Q: What does ML-r2SCAN+rVV10 with HSE06 band edges give for F-43m InSb(110) on P4/nmm Ba2OTe(001)?
A: The valence offset (film less substrate) is 0.97 eV.

Task: estimate the ML-r2SCAN+rVV10 with HSE06 band edges result for Fm-3m RbCl(110) on P-3m1 TiS2(0001), fit 2.
Answer: valence offset (film less substrate) -1.09 eV